Estimated by a model fitted to DFT

ML-estimated HSE06 hybrid DFT predicts that Mg at the Al position neighboring Li at the Al position in alpha-Al₂O₃ in R-3c, no. 167 has a pairing energy ((Li_{Al}–Mg_{Al})⁻² from Li_{Al}⁻¹ + Mg_{Al}⁻¹, positive means attraction) of -0.13 eV.
ML-estimated HSE06 hybrid DFT gives Mg at the Hf position neighboring As at the O position in monoclinic HfO₂ a pairing energy ((As_{O}–Mg_{Hf})⁺³ from As_{O}⁺⁵ + Mg_{Hf}⁻², positive means attraction) of 4.35 eV.
surrogate HSE06 hybrid DFT predicts that N at the Si position neighboring Mg at the C position in 4H-SiC in P6₃mc, no. 186 has a pairing energy ((Mg_{C}–N_{Si})⁺² from Mg_{C}⁺¹ + N_{Si}⁺¹, positive means attraction) of 2.28 eV.
estimated HSE06 hybrid DFT predicts that a Co interstitial defect neighboring Sn at the Ga position in GaAs has a pairing energy (neutral pair from neutral constituents, positive means attraction) of -0.15 eV.
ML-HSE06 hybrid DFT gives Sn at the Si position neighboring Fe at the Si position in quartz (SiO₂) in P3₂21, no. 154 a pairing energy ((Fe_{Si}–Sn_{Si})⁻² from Fe_{Si}⁻¹ + Sn_{Si}⁻¹, positive means attraction) of -0.75 eV.